compound & symmetry & system & functional & lattice thermal conductivity without isotope scattering [W m⁻¹ K⁻¹] \\
\hline
LiZnTaO4 & Imma & at 300 K & ML-r²SCAN & 5.6 \\
AgCuMgSiS$_{4}$ & I$\bar{4}$ & calculated at 300 K & ML-r²SCAN & 2.02 \\